Compound & Space group & System & Theory & Energy to exchange two nearby atoms [eV] \\
\hline
In$_7$Co & Immm & Co–In antisite pair, charge: 0 & ML-r2SCAN & 1.01 \\
Nd$_2$Co$_5$B$_2$ & P6$_3$/mmc & Nd–B antisite pair, charge: 0 & ML-r2SCAN & 4.46 \\
Sc2Fe4O9 & Pbam & Sc and Fe on each other's sites, charge: 0 & ML-r2SCAN+U & 0.50 \\
Rb2PtHg & Fm-3m & Pt and Hg on each other's sites, charge: 0 & ML-r2SCAN & 0.85 \\
Zr$_8$Ta$_3$As$_2$Se$_{14}$ & Cm & As–Se antisite pair, charge: 0 & ML-r2SCAN & 0.41 \\
Sr$_9$MnV$_6$O$_{21}$ & P6$_3$/mmc & Sr–Mn antisite pair, charge: 0 & ML-r2SCAN+U & 2.33 \\
BaMo$_4$N$_6$ & Pmm2 & Ba–Mo antisite pair, charge: 0 & ML-r2SCAN & 7.46 \\
Cu$_3$GeO$_5$ & P2/c & Cu–Ge antisite pair, charge: 0 & ML-r2SCAN & 1.81 \\